About these data: all values are estimated by a machine-learned model of the named method and are neither calculated nor measured. Some random noise has been added.

The predicted relaxed work of separation (impurity left on the energetically preferred surface) for a film of bismuth(0001) on Fe2P-structured palladium silicide (0001) with 9.7e14 atoms/cm² of B at the interface (remark: this method has passed no lab check, and failed one on pairs that react), using ML-r²SCAN+rVV10, is about 0.66 J m⁻².
System: ruthenium(0001)/tantalum nitride (10-10) (tungsten carbide type) with 1/2 ML of Al between film and substrate (remark: this method has passed no lab check, and failed one on pairs that react); functional: ML-r²SCAN+rVV10; relaxed separation work: about 3.05 J m⁻².
Method: ML-r²SCAN+rVV10; property: relaxed interfacial work of separation; structure: the gallium(010)-on-fluorite-structured nickel disilicide (110) interface carrying 8.8e14 S atoms per square centimetre (remark: this method has passed no lab check, and failed one on pairs that react); value: 0.90 J m⁻².
Next is thallium(0001) bonded to molybdenum disilicide-structured molybdenum disilicide (101) with an amount of B equivalent to 1.44 ML in between (remark: not checked against measurements), where ML-DFT (r2SCAN) puts the interfacial work of separation (both surfaces relaxed, impurity retained by the one that binds it more strongly) at 0.60 J m⁻².
Based on ML-DFT (r2SCAN), the impurity-modified work of separation for palladium(001)/rock salt-structured titanium nitride (001) with a sheet density of 9.8e14 Ti atoms per cm² between film and substrate (remark: not checked against measurements) is estimated at 2.8 J m⁻².
Result for the zinc(0001)/gallium oxide (100) (β-gallia type) interface after the addition of 0.61 ML of O (remark: not checked against measurements), ML-DFT (r2SCAN) level, work of adhesion (energy per area to part the interface into relaxed surfaces, leaving the impurity where the energy is lower): about 1.0 J m⁻².
Our ML-DFT (r2SCAN) estimate of the relaxed interfacial work of separation for the gold(111)/Ta-terminated ε-Fe2N-structured ditantalum nitride (0001) junction incorporating N at an areal density of 11.4 nm^-2 (remark: not checked against measurements) is 0.38 J m⁻².
For orthorhombic perovskite-structured lanthanum gallate (120) coated with indium(101), with an amount of B equivalent to 0.69 ML at the boundary (remark: not checked against measurements), the relaxed film-substrate work of separation expected from ML-DFT (r2SCAN) is about 0.53 J m⁻².
The ML-r²SCAN+rVV10 number for the interfacial work of separation of the cobalt(0001)/Al-terminated γ-LiAlO2-structured lithium aluminate (101) stack with H impurities at 7.2e14 cm⁻² between the layers (remark: this method failed a lab check: a work of adhesion's change between two substrates) is 1.0 J m⁻².
When cadmium(0001) on FeSi-structured cobalt monosilicide (110) with O at an areal density of 3.7 nm^-2 where the two meet (remark: this method has passed no lab check, and failed one on pairs that react) is treated with ML-r²SCAN+rVV10, the work of adhesion (energy per area to part the interface into relaxed surfaces, leaving the impurity where the energy is lower) is about 1.1 J m⁻².
System: cobalt aluminide (110) bonded to rock salt-structured magnesium oxide (001) with 2/3 ML of N in between (remark: not checked against measurements); functional: ML-DFT (r2SCAN); interfacial work of separation (both surfaces relaxed, impurity retained by the one that binds it more strongly): about 1.4 J m⁻².
Evaluating the interfacial work of separation (both surfaces relaxed, impurity retained by the one that binds it more strongly) for a film of platinum(111) on wurtzite-structured zinc oxide (10-10) with 12.9 atoms of F per square nanometre at the interface (remark: this method failed a lab check: a work of adhesion's change between two substrates) with ML-r²SCAN+rVV10 gives 1.7 J m⁻².
The impurity-modified work of separation that ML-r²SCAN+rVV10 assigns to tin(100) deposited over 3/4 ML of Ti on Co-terminated FeSi-structured cobalt monosilicide (111) (remark: this method has passed no lab check, and failed one on pairs that react) is 2.8 J m⁻².
For a film of platinum(001) on Re-terminated rhenium diboride-structured rhenium diboride (0001) with 6.9e14 atoms/cm² of Ti at the interface (remark: this method has passed no lab check, and failed one on pairs that react), ML-r²SCAN+rVV10 gives the relaxed adhesion energy (work per area to split the interface, minimized over which surface keeps the impurity) as about 5.1 J m⁻².
At the ML-r²SCAN+rVV10 level, the work of separation (relaxed, with the impurity staying on whichever surface gives the lower energy) for the interface between niobium(110) and A-type sesquioxide-structured lanthanum oxide (0001) containing 1.3e15 Cl atoms per square centimetre (remark: this method failed a lab check: a work of adhesion's change between two substrates) is 1.1 J m⁻².
Q: What is the ML-DFT (r2SCAN) separation energy per unit area (after relaxation, impurity kept on the side that minimizes the energy) for gold(001) bonded to Ru-terminated caesium chloride-structured ruthenium monosilicide (111) with 1/2 ML of O in between (remark: not checked against measurements)? A: 0.5 J m⁻².
Estimated interfacial work of separation for tantalum(110)/rock salt-structured zirconium nitride (001) with N impurities at 9.5e14 cm⁻² between film and substrate (remark: this method has passed no lab check, and failed one on pairs that react) (ML-r²SCAN+rVV10): 2.70 J m⁻².
The ML-DFT (r2SCAN) work of separation for N-terminated tantalum nitride (10-12) (tungsten carbide type) coated with titanium nitride (001), with a sheet density of 2.3e14 O atoms per cm² at the boundary (remark: not checked against measurements) is 1.1 J m⁻².
